Estimated by a model fitted to DFT

Formula & Theory & Remark & Work of separation (WoS) [J m⁻²] \\
\hline
ThRh3(110) deposited on SrTiO3(110) & estimated r²SCAN+rVV10 & this method failed a lab check: work of separation & 2.13 \\
hexagonal La(0001) deposited on TiSi2(010) (Cmcm) & estimated r²SCAN+rVV10 & - & 3.14 \\
InBi(001) deposited on Ta5Si3(211) & estimated r²SCAN+rVV10 & - & 2 \\
P3221 SiO2(01-11) on P42/mmc PtS(001) & estimated r²SCAN+rVV10 & - & 1.07 \\
TaIr3(111) deposited on Tc(0001) & estimated r²SCAN+rVV10 & - & 6.06 \\
YbIn(110) deposited on YIr2(110) & estimated r²SCAN+rVV10 & - & 3.02 \\
RbCl(100) deposited on AuBr(001) & estimated r²SCAN+rVV10 & - & 0.16 \\
PtAl(100) deposited on CaZn2P2(0001) & estimated r²SCAN+rVV10 & this method failed a lab check: work of separation & 1.62 \\
Si2N2O(100) deposited on ScAl3N4(010) [wurtzite (11-20)] & estimated r²SCAN+rVV10 & - & 3.23 \\
P4/nmm ZrS(001) on Fm-3m CaSe(100) & estimated r²SCAN+rVV10 & this method failed a lab check: work of separation & 0.43 \\
Fm-3m Ca(111) on Fd-3m ZrW2(111) & estimated r²SCAN+rVV10 & - & 2.43 \\
Pbcn V2C(111) on Pbcn AlTaO4(010) & estimated r²SCAN+rVV10 & this method failed a lab check: work of separation & 2.2 \\
P4/mmm MnPd(110) on I4/mmm Pt2Si(112) & estimated r²SCAN+rVV10 & - & 3.26 \\
CuSe2(010) deposited on AgGaSe2(101) & estimated r²SCAN+rVV10 & this method failed a lab check: work of separation & 0.35 \\
P-3m1 TiS2(0001) on P2/c ZnWO4(110) & estimated r²SCAN+rVV10 & - & 0.36 \\
Na(110) deposited on MoP2(021) & estimated r²SCAN+rVV10 & - & 1.22 \\